Learned estimates of DFT results for materials that may not exist (not first-principles results).

ML-RPBE run on pyrochlore Pt2Eu2O7(331) finished: RPBE Ead(CO) = -1.3 eV